Estimated by a model fitted to DFT

Task: estimate the surrogate r2SCAN+rVV10 result for cubic SrTl (100) on top of monoclinic HfZrO4 (001) [ferroelectric hafnia (100)] (remark: this method failed a lab check: work of separation).
Answer: W_sep 1.42 J m-2

Q: What does surrogate r2SCAN+rVV10 give for Fd-3m HfMo2(111) on Pm-3m NdCd(110)?
A: The W_sep is 3.22 J m-2.

Q: What does surrogate r2SCAN+rVV10 give for cubic Co2MnGa (111) on top of orthorhombic Pd7Se4 (010)?
A: The W_sep is 3.4 J m-2.

Q: What does surrogate r2SCAN+rVV10 give for Fm-3m Rb2Se(110) on F-43m YNiSb(110)?
A: The W_sep is 0.93 J m-2.

Q: What does surrogate r2SCAN+rVV10 give for cubic MgAu (111) on top of hexagonal ZnS (0001)A (remark: this method failed a lab check: work of separation)?
A: The W_sep is 1.4 J m-2.

Task: estimate the surrogate r2SCAN+rVV10 result for Fm-3m Cu(111) on Pm-3m TmAu(100).
Answer: W_sep 2.97 J m-2

Task: estimate the surrogate r2SCAN+rVV10 result for hexagonal Mg (0001) on top of cubic YH2 (111).
Answer: W_sep 1.13 J m-2

Q: What does surrogate r2SCAN+rVV10 give for hexagonal Dy (10-10) on top of tetragonal Ir3Si (101)?
A: The W_sep is 4.45 J m-2.